Surrogate-model predictions

c-In$_2$O$_3$, defect pair of chlorine at the oxygen position and magnesium at the indium position
functional: surrogate HSE06
remark: shallow levels aren't counted
(+1/0) level relative to the valence band maximum: 0.33 eV

aluminum nitride AlN, defect pair of a carbon interstitial defect and a lithium interstitial defect
functional: ML-predicted HSE06
association energy (positive if bound) for p-type limit, E$_F$ = E$_v$: -1.64 eV

gallium phosphide GaP, migration of the hafnium interstitial, q=+2
functional: ML-predicted r²SCAN
migration barrier: 1.58 eV

rutile GeO2 in P42/mnm, Ca on Ge's site next to Te on O's site
functional: surrogate HSE06
remark: shallow levels aren't counted
(−1/−2) level relative to the valence band maximum: 2.42 eV

3C-SiC, defect pair of antisite silicon on the carbon sublattice and a vacant carbon site
functional: estimated HSE06
association energy (positive if bound) for Si$_{\mathrm{C}}^{×}$ + Va$_{\mathrm{C}}^{×}$ ⇌ (Si$_{\mathrm{C}}$-Va$_{\mathrm{C}}$)$^{×}$: 1.23 eV

CaF2 in Fm-3m, Lu on Ca's site next to interstitial Co
functional: surrogate HSE06
association energy (positive if bound) for n-type limit, E$_F$ = E$_c$: 0.23 eV

beta-Si$_3$N$_4$ in P6$_3$/m, #176, defect pair of carbon at the silicon position and gallium at the silicon position
functional: ML-estimated HSE06
association energy (positive if bound) for neutral pair from neutral constituents: 0.93 eV

h-BN in P6$_3$/mmc, #194, defect pair of carbon at the boron position and antimony at the boron position
functional: surrogate HSE06
association energy (positive if bound) for neutral pair from neutral constituents: 0.78 eV

bixbyite Y$_2$O$_3$, vacancy-mediated niobium diffusion on the yttrium sublattice, q=-2
functional: ML-r²SCAN
migration barrier: 3.12 eV

alpha-Al$_2$O$_3$, defect pair of carbon at the aluminum position and potassium at the aluminum position
functional: ML-HSE06
remark: shallow levels aren't counted
(−1/−2) level relative to the valence band maximum: 5.66 eV

cadmium telluride CdTe, defect pair of carbon at the cadmium position and an iron interstitial defect
functional: ML-estimated HSE06
association energy (positive if bound) for C$_{\mathrm{Cd}}^{••}$ + Fe$_{\mathrm{i}}^{×}$ ⇌ (C$_{\mathrm{Cd}}$-Fe$_{\mathrm{i}}$)$^{••}$: 0.51 eV

zinc-blende ZnS in F$\bar{4}$3m, #216, defect pair of germanium at the zinc position and tin at the zinc position
functional: ML-estimated HSE06
association energy (positive if bound) for n-type limit, E$_F$ = E$_c$: 0.44 eV

ferroelectric orthorhombic HfO$_2$, defect pair of a beryllium interstitial defect and the oxygen self-interstitial
functional: estimated HSE06
association energy (positive if bound) for neutral pair from neutral constituents: 5.26 eV

baddeleyite (ZrO$_2$), defect pair of germanium at the zirconium position and silicon at the zirconium position
functional: estimated HSE06
remark: shallow levels aren't counted
(0/−2) level relative to the valence band maximum: 3.73 eV

cubic BAs in F$\bar{4}$3m, #216, defect pair of a hydrogen interstitial defect and a manganese interstitial defect
functional: ML-predicted HSE06
association energy (positive if bound) for neutral pair from neutral constituents: 1.89 eV

monoclinic indium gallium zinc oxide InGaZnO$_4$ in P2/m, #10, defect pair of lanthanum at the gallium position and a vacant gallium site, an ordered alloy
functional: surrogate HSE06
remark: shallow levels aren't counted
(0/−2) level's depth below the conduction band minimum: 1.22 eV